Predictions of a model fitted to DFT for known or invented materials (not calculations).

We ran ML-r2SCAN+rVV10 on glassy Sc0.81Zr0.19O1.595 (remark: a learned potential made the glass) and found that its average cation coordination number is 6.0. We ran ML-r²SCAN on intermetallic CeRu4Sn6 (space group I-42m) and found that its stiffness matrix element C44 is 66 GPa. We ran ML-r²SCAN on intermetallic SrPdGa2Sn (space group Imm2) and found that its stiffness matrix element C11 is 107 GPa. When the potassium lithium sulfide KLi2S9 (space group P1) is calculated with ML-r2SCAN+rVV10, the m_h* along c is 2.6 m_e. When CuZn(SO4)2 (space group P21/c) (at 300 K) is calculated with ML-r²SCAN, the phonon thermal diffusivity is 1.1 mm²/s. We ran ML-r2SCAN shifted to the HSE06 gap on NaCeWO4(SO4) (space group I-4) and found that its RI at 589 nm (along c) is 1.8. When intermetallic ScPt2Ag (space group P4/mmm) is calculated with ML-r²SCAN, the −ε_1/ε_2 at 633 nm is 0.0. We ran ML-r2SCAN+rVV10 on AgAc3GeTe3 (space group P-1) and found that its elastic modulus (E) is 65 GPa. We ran ML-r2SCAN shifted to the HSE06 gap on Sr2Sc7Ti4NbPbO24 (space group Cmcm) and found that its RI at 589 nm (along c) is 2.2. When BaScAu2Sb2 (space group P-3m1) is calculated with ML-r²SCAN, the longitudinal sound velocity v_L is 3.4 km s⁻¹. When CoSb2O3I2 (space group P-1) is calculated with ML-r2SCAN+U+rVV10, the maximum local spin magnetic moment μ_spin within a sphere is 2.6 μ_B. When the scandium tantalum nitride Sc18Ta7N28 (space group Cmcm) is calculated with ML-r²SCAN, the intensity reflection coefficient at 650 nm is 20 %.